Cs2AgAs in Cmcm, at 300 K by ML-r2SCAN -> isotopically pure lattice thermal conductivity 0.66 W/m·K
KSbO3–AgNbO3 heterointerface, (001) orientation, at the in-plane lattice constant of SrTiO3 by an ML model of a dielectric-dependent hybrid + SOC (remark: this method failed a lab check) -> ΔEv (KSbO3 relative to AgNbO3) -1.25 eV
Cu2MgGeO4 in P2/c, (010) surface by ML-r2SCAN -> specific surface energy 0.93 J m⁻²
a-Hf13Se60Te27 by ML-r2SCAN+rVV10 (remark: a learned potential made the glass) -> elastic modulus 20.9 GPa
Sr-terminated SrHfO3 (010)/Rh (001) interface by ML-r2SCAN+rVV10 (remark: this method failed a lab check) -> work of separation 1.34 J m⁻²
Al4O8Pb in No. 12, (310)-oriented surface by ML-r2SCAN -> ionization energy 7.17 eV
Ag4Be2GeSe8Si in No. 31, interstitial Ag (Ag_i) diffusion, ion charge: 1, path: the easiest by ML-HSE06 on a learned potential's paths -> migration barrier 0.15 eV
CoScSi in No. 62, neutral Si vacancy defect, Si-rich by ML-r2SCAN -> energy of formation 3.91 eV
Pd2B7 in Pbam, neutral B vacancy, B-rich by ML-r2SCAN -> energy of formation 0.68 eV
Co2S9Sr3 in No. 1 by ML-r2SCAN+U -> predicted bandgap 0.52 eV
β-ThCl4 (101)/tetragonal ZnGeAs2 (110) by ML-r2SCAN+rVV10 (remark: this method failed a lab check) -> work of separation 0.32 J m⁻²
Al3O7V in No. 160 by ML-r2SCAN -> me* 13.8 m₀
B8HfNbSrZr in No. 65 by ML-r2SCAN -> predicted bandgap 0.00 eV
Br6Fe2Fr in No. 5 by ML-r2SCAN+U+rVV10 -> heat of formation -0.98 eV per atom
Ti3RePt in I4mm, (100) surface by ML-r2SCAN -> WF 4.12 eV
NaS2Tb in No. 166, Tb-on-Na antisite defect by ML-HSE06 (remark: further charges may be stable; 4f levels left out) -> ε(+/0) − Ev 3.14 eV
BiMgPd in No. 139, neutral Mg vacancy defect, Mg-rich by ML-r2SCAN -> energy of formation 1.54 eV
wurtz-stannite Cu2HgSiSe4 (110)/cubic BaF2 (111) heterointerface by ML-r2SCAN+rVV10 with HSE06 band edges -> ΔEv (Cu2HgSiSe4 relative to BaF2) 4.36 eV
COs2Zr4 in No. 227, (Os_C + C_Os) defect complex, charge: 0 by ML-r2SCAN -> E_f (close antisite pair) 1.98 eV
LiNi6Se16Sn4 in No. 51, (201)-oriented surface by ML-RPBE -> CO adsorption energy using the revised PBE functional of Hammer, Hansen and Nørskov -0.60 eV
PtSn2 on a ZnO (0001) substrate by ML-r2SCAN with HSE06 band edges (remark: this method failed a lab check) -> Schottky barrier Φn -0.24 eV
crystalline Hf3AgN4 gate electrode on a-HfO2 by ML-r2SCAN (remark: a learned potential made the glass; this method failed a lab check) -> effective work function 3.93 eV
BiOBr monolayer/AuAl2 (111) by ML-r2SCAN+rVV10 -> unrelaxed work of separation W_sep 0.33 J m⁻²
a-Hf0.53Si0.47OxNy (N/(N+O) = 0.06) by ML-r2SCAN+rVV10 (remark: a learned potential made the glass) -> ΔE_form -3.20 eV per atom